Surrogate-model predictions

We ran ML-r²SCAN on a-Zn0.69W0.21In0.1O1.47 (remark: a learned potential made the glass) and found that its static dielectric constant is 14.2.
We ran ML-r2SCAN with HSE06 band edges on a Nb3Te contact to Ge(001) (remark: this method failed a lab check) and found that its electron barrier is 0.57 eV.